Surrogate-model predictions

monoclinic ZrO2 [P21/c], interstitial Cr next to interstitial O / ML-DFT-HSE06 (remark: shallow levels aren't counted) / (-/2-) charge transition level below the CBM 0.81 eV
baddeleyite-type HfO2, sodium–lithium complex (Na(Hf)–Li(i)) / estimated DFT-HSE06 (remark: shallow levels aren't counted) / (0/2-) charge transition level below the CBM 4.35 eV
wurtzite AlN [P63mc], C on Al's site next to Cl on N's site / estimated DFT-HSE06 (remark: shallow levels aren't counted) / (2+/+) charge transition level below the CBM 3.03 eV
GaAs, boron–iron complex (B(Ga)–Fe(i)) / ML-estimated DFT-HSE06 (remark: shallow levels aren't counted) / donor ionization energy (+/0) 0.56 eV